Estimates, from a fitted model

# ML-estimated formation enthalpy [eV/atom]; ML-estimated heat conductivity [W m⁻¹ K⁻¹]; ML-estimated highest optical mode frequency [cm^-1]; ML-estimated volume per atom [Å³/atom]
Rb4MgCl6 | -2.29 0.81 273 30.6
MnBiClO2 | -1.59 1.43 539 17.16
FeW2 | 0.08 16.1 325 14.18
Fe3AsF14 | -2.37 2.40 755 13.53
Yb2Mg2S5 | -1.98 2.26 373 21.5
Tb2Zr11Ge3O31 | -3.47 2.71 770 11.47
GePt2 | -0.39 67 232 16.12
CsPrCl4 | -2.63 0.73 239 31.2